YNiRh3 [Pnma] by ML-r2SCAN meta-GGA => real part of the dielectric function at 633 nm -10.2
Y16Cu4GeAu [I-42m] by ML-r2SCAN meta-GGA => real part of the dielectric function at 633 nm -3.6
MnCu8Si2 [C2/m] by ML-r2SCAN meta-GGA => real part of the dielectric function at 633 nm -7.5
PbIr3Sr2 [Pmc2_1] by ML-r2SCAN meta-GGA => real part of the dielectric function at 633 nm -1.6